Estimated by a model fitted to DFT

[ML-r2SCAN+rVV10] Fm-3m ScS(100) on I-42d SiO2(001) (remark: this method failed a lab check: work of separation): work of separation = 1.36 J/m²
[ML-r2SCAN+rVV10] Cr(110) on Sc-ended ScB2(11−21) (aluminium diboride structure) (remark: this method has passed no lab check, and failed one on pairs that react): work of separation = 2.7 J/m²
[ML-r2SCAN+rVV10] Rb₂Se(111) on cubic ZrO₂(111): work of separation = 0.22 J/m²
[ML-r2SCAN+rVV10] δ-NbN(100) on V₅Si₃(100): work of separation = 3.27 J/m²
[ML-r2SCAN+rVV10] GeS(100) on Ca₂SnO₄(101): work of separation = 0.56 J/m²
[ML-r2SCAN+rVV10] Tl(0001) in contact with B-terminated MgB₂(0001) (remark: this method has passed no lab check, and failed one on pairs that react): work of separation = 1.94 J/m²
[ML-r2SCAN+rVV10] LaMg₃(110) on K₃AuO(100) (remark: this method failed a lab check: work of separation): work of separation = 0.76 J/m²
[ML-r2SCAN+rVV10] ScPt₃(100) on BaO(100) (remark: this method failed a lab check: work of separation): work of separation = 1.98 J/m²